Estimates, from a fitted model

Columns: ML-estimated volume per atom [Å^3]; ML-estimated energy of formation [eV/atom]
MnZnH4, 8.78 -0.04
Ti2InC0.8Ga0.2, 15.45 -0.66
C18H14CuN8O4 (space group P-1), 10.46 -0.02
Li2CuEr, 19.41 -0.09
KBaNO4, 16.31 -1.72
VSnNaO5, 12.95 -2.21
AlMoPO7, 13.57 -2.50
MgCaCuSb2, 24.5 -0.59